Estimates from a network trained on simulations for known or invented materials (not first-principles results).

When rhombohedral U3(BO3)2F12 (#148) is calculated with ML-HSE06, the estimated smallest direct gap is 4.77 eV. When trigonal ordered Cs2.5K0.5BiAu3 (#164) is calculated with ML-r²SCAN, the estimated smallest direct gap is 1.24 eV. When orthorhombic KH2Cl (#59) is calculated with ML-r2SCAN+rVV10, the estimated smallest direct gap is 6.13 eV. When orthorhombic Zn5Si2N6 (#21) is calculated with ML-HSE06, the estimated smallest direct gap is 3.07 eV. When rhombohedral TiMgO3 (#148) is calculated with ML-r2SCAN+rVV10, the estimated smallest direct gap is 4.04 eV. We ran ML-r2SCAN+U+rVV10 on monoclinic ZnTi2Br6 (#12) and found that its estimated smallest direct gap is 1.95 eV. When CuP2 (Pnma) is calculated with ML-r2SCAN+rVV10, the estimated smallest direct gap is 0.89 eV. We ran ML-r2SCAN+rVV10 on orthorhombic HfWO5 (#62) and found that its estimated smallest direct gap is 3.31 eV.